Values estimated by a neural network for materials that may not exist (not calculations):

ML-r²SCAN run on Mo₅Pd₂Ti [I4/mmm, No. 139] finished: RMS Fermi velocity = 4.7 ×10⁵ m/s
ML-r²SCAN run on PdRh₂Hf [P4̄, No. 81] finished: RMS Fermi velocity = 4.0 ×10⁵ m/s
ML-r²SCAN run on GaTiMgB₃ [P3̄m1, No. 164] finished: RMS Fermi velocity = 6.2 ×10⁵ m/s
ML-r²SCAN run on Ru₃TaSc₂P₃ [Amm2, No. 38] finished: RMS Fermi velocity = 3.4 ×10⁵ m/s
ML-r²SCAN run on In₂MgSi₂ [I4/mmm, No. 139] finished: RMS Fermi velocity = 9 ×10⁵ m/s
ML-r²SCAN run on Sn₃AgCa [I4mm, No. 107] finished: RMS Fermi velocity = 10 ×10⁵ m/s
ML-r²SCAN run on InRh₂Sc₄Ge [R3̄m, No. 166] finished: RMS Fermi velocity = 5.1 ×10⁵ m/s
ML-r²SCAN run on AsIr2MgZn4 [Pmna] finished: RMS Fermi velocity = 6.4 ×10⁵ m/s
ML-r²SCAN run on Cr₇Zn₆Mn₇TiZr₁₂ [Cmmm, No. 65] finished: RMS Fermi velocity = 2.1 ×10⁵ m/s
ML-r²SCAN run on NpGa4 [Imma] finished: RMS Fermi velocity = 4.7 ×10⁵ m/s
ML-r²SCAN run on AgCuAl2 [P2/m] finished: RMS Fermi velocity = 10 ×10⁵ m/s
ML-r²SCAN run on IrSrN [P4/mmm, No. 123] finished: RMS Fermi velocity = 9 ×10⁵ m/s
ML-r²SCAN run on UCr₂V₈ [C2/m, No. 12] finished: RMS Fermi velocity = 2.1 ×10⁵ m/s
ML-r²SCAN run on Zn₄NbY₄Ge₈ [Cmcm, No. 63] finished: RMS Fermi velocity = 4.9 ×10⁵ m/s
ML-r²SCAN run on Ag₁₂ZnScMgGe [C2, No. 5] finished: RMS Fermi velocity = 6.9 ×10⁵ m/s
ML-r²SCAN run on TiTaAlN [P-6m2] finished: RMS Fermi velocity = 4.4 ×10⁵ m/s
ML-r²SCAN run on Ir₄WV₅ [P4/mmm, No. 123] finished: RMS Fermi velocity = 3.8 ×10⁵ m/s
ML-r²SCAN run on platinum monogermanide (PtGe) [P6₃/mmc, No. 194] finished: RMS Fermi velocity = 10 ×10⁵ m/s
ML-r²SCAN run on BaY₂TiGe₃Bi₄ [R3̄m, No. 166] finished: RMS Fermi velocity = 4.8 ×10⁵ m/s
ML-r²SCAN run on Pt₉Sn₆In₈Ta₆ [C2/m, No. 12] finished: RMS Fermi velocity = 3.8 ×10⁵ m/s
ML-r2SCAN+rVV10 run on Sm2Au2Hg [P4/mbm] finished: RMS Fermi velocity = 4.6 ×10⁵ m/s
ML-r²SCAN run on AlPtSe₂ [P6₃/mmc, No. 194] finished: RMS Fermi velocity = 7.0 ×10⁵ m/s
ML-r²SCAN run on ScGeAl₂ [Cmcm, No. 63] finished: RMS Fermi velocity = 6.7 ×10⁵ m/s
ML-r2SCAN+rVV10 run on Bi₇In₈Sb [F4̄3m, No. 216] finished: RMS Fermi velocity = 4.0 ×10⁵ m/s
ML-r²SCAN run on BaAg3Au [I4mm] finished: RMS Fermi velocity = 7.5 ×10⁵ m/s
ML-r²SCAN run on In₅HfSc₄ [P4/mmm, No. 123] finished: RMS Fermi velocity = 4.8 ×10⁵ m/s
ML-r²SCAN run on Sc2In3Al [Cmmm] finished: RMS Fermi velocity = 5.8 ×10⁵ m/s
ML-r²SCAN run on HfMgTi5Zn6 [I4/m] finished: RMS Fermi velocity = 2.9 ×10⁵ m/s
ML-r²SCAN run on La8Fe8Ir5Rh4 [P-3m1] finished: RMS Fermi velocity = 2.1 ×10⁵ m/s
ML-r²SCAN run on IrPd₃Se₂ [Ibam, No. 72] finished: RMS Fermi velocity = 3.5 ×10⁵ m/s
ML-r²SCAN run on TcUN₂ [Pnma, No. 62] finished: RMS Fermi velocity = 1.7 ×10⁵ m/s
ML-r²SCAN run on ZrIrSrS₃ [Cmcm, No. 63] finished: RMS Fermi velocity = 3.2 ×10⁵ m/s